{"formula": "rhombohedral K8Se5O14 (10-14)", "sg": "R-3c", "xc": "ML-DFT-r2SCAN", "ionization potential [eV]": 4.72}
{"formula": "orthorhombic Ag8In12ZnSr", "sg": "Cmcm", "case": "migration of the Sr vacancy, path: the easiest", "xc": "ML-r2SCAN on a learned potential's paths", "migration barrier [eV]": 2.43}
{"formula": "monoclinic VZnLiO4 (111)", "sg": "C2/c", "xc": "ML-DFT-r2SCAN", "surface energy [J/m²]": 0.74}
{"formula": "tetragonal Co2ZrB2", "sg": "I4/mmm", "xc": "ML-DFT-r2SCAN", "energy of formation [eV per atom]": -0.62}
{"formula": "amorphous Fe85B15 oxide", "xc": "ML-r2SCAN with HSE06's shift", "remark": "a learned potential made the glass; this method failed a lab check", "predicted Tauc gap [eV]": 3.88}
{"formula": "BiOCl(001) on a ZnSiAs2(100) substrate", "xc": "ML-r2SCAN+rVV10 with HSE06 band edges", "valence offset (film less substrate) [eV]": -2.92}
{"formula": "As2SeS2", "sg": "P21/c", "case": "N on S's site", "xc": "ML-DFT-HSE06", "remark": "further charges may be stable", "transition level above valence band (0/-1) [eV]": 0.57}
{"formula": "monoclinic TaScGe4", "sg": "C2/m", "xc": "ML-DFT-r2SCAN", "bulk modulus [GPa]": 118}
{"formula": "FrCdAuS2", "sg": "Cmme", "case": "Cd vacancy, in the growth that favours it most", "xc": "ML-r2SCAN+rVV10 with HSE06 band edges", "remark": "further charges may be stable", "formation energy with Fermi level in mid gap [eV]": 0.62}
{"formula": "amorphous Mg0.94Ge0.06O0.97N0.06", "xc": "ML-r2SCAN+rVV10", "remark": "a learned potential made the glass", "formation energy [eV/atom]": -2.61}
{"formula": "a-Zn0.6Lu0.4O1.2/Si", "xc": "ML-r2SCAN with hybrid band edges", "remark": "a learned potential made the glass; this method failed a lab check", "electron barrier [eV]": 0.16}
{"formula": "tetragonal ordered Mg0.5Zn0.5BaTe2", "sg": "I-4", "xc": "ML-r2SCAN and r2SCAN+rVV10", "electronic permittivity": 6.22}
{"formula": "CaSb2O6(10-12) on a MgTiO3(01-12) substrate, lattice match 2", "xc": "ML-r2SCAN+rVV10 with HSE06 band edges", "valence offset (film less substrate) [eV]": -0.54}
{"formula": "amorphous Mg63Sr37 oxynitride with 52% N", "xc": "ML-r2SCAN+rVV10", "remark": "a learned potential made the glass", "density [g/cm³]": 3.53}
{"formula": "triclinic Al4CdAs4Se (10-1)", "sg": "P-1", "case": "from the bulk band edges", "xc": "ML-DFT-HSE06", "ionization potential [eV]": 5.78}
{"formula": "amorphous Ca0.46Si0.44B0.1O1.12N0.25", "xc": "ML-r2SCAN+rVV10", "remark": "a learned potential made the glass", "Young's modulus [GPa]": 79}
{"formula": "AlN/In0.125Ga0.875N interface, pseudomorphic on GaN(0001)", "xc": "ML-HSE06 with spin–orbit coupling", "remark": "this method failed a lab check", "electron barrier from the first layer into the second [eV]": -1.58}
{"formula": "amorphous Ga56La44 oxide", "xc": "ML-r2SCAN+rVV10", "remark": "a learned potential made the glass", "formation energy [eV/atom]": -2.82}
{"formula": "amorphous Si0.49Sc0.25Al0.14Mg0.12O1.16N0.35", "xc": "ML-DFT-r2SCAN", "remark": "a learned potential made the glass", "formation energy [eV/atom]": -2.67}
{"formula": "CaTi(BO3)2", "sg": "R-3", "case": "(11-20) surface, from the bulk band edges", "xc": "ML-DFT-HSE06", "ionization potential [eV]": 8.48}
{"formula": "Fe2O(NO3)4", "sg": "C2/c", "case": "(110) surface", "xc": "ML-r2SCAN+U", "surface energy [J/m²]": 0.12}
{"formula": "Pd with Ti in solid solution (900 K)", "xc": "ML-DFT-r2SCAN", "free energy of segregation to grain boundaries [eV]": 0.00}
{"formula": "Gd5Mo2O12", "sg": "P21212", "xc": "ML-r2SCAN+U", "energy of formation [eV per atom]": -3.28}
{"formula": "Ir", "sg": "P63/mmc", "case": "dilute Zn solute", "xc": "ML-DFT-r2SCAN", "heat of solution from its element [eV]": -0.15}
{"formula": "MoP", "sg": "P-6m2", "case": "P migration by the vacancy mechanism, path: the easiest", "xc": "ML-r2SCAN on a learned potential's paths", "migration barrier [eV]": 1.71}
{"formula": "tetragonal SnLi2SrS4", "sg": "I-42m", "xc": "ML-DFT-r2SCAN", "electronic permittivity": 4.63}
{"formula": "amorphous Al77Zr13Y10 oxide", "xc": "ML-r2SCAN+rVV10", "remark": "a learned potential made the glass", "density [g/cm³]": 3.77}
{"formula": "orthorhombic Nb2PS10", "sg": "P2_12_12", "case": "Ru_S", "xc": "ML-r2SCAN+rVV10 with HSE06 band edges", "remark": "further charges may be stable", "transition level above valence band (+1/0) [eV]": 0.43}
{"formula": "PoTeSe", "sg": "P-3m1", "xc": "ML-DFT-r2SCAN", "remark": "without LO-TO splitting", "top optical phonon [cm⁻¹]": 168}
{"formula": "tetragonal Ti4Ni3Te8Pd (101)", "sg": "P4/nmm", "xc": "ML-RPBE", "adsorption energy of H by RPBE [eV]": -0.17}
{"formula": "tetragonal HgSr23Si8O40", "sg": "P4", "xc": "ML-DFT-r2SCAN", "predicted band gap [eV]": 3.01}
{"formula": "triclinic InCo4BaO7", "sg": "P1", "xc": "ML-r2SCAN+U", "remark": "without LO-TO splitting", "top optical phonon [cm⁻¹]": 658}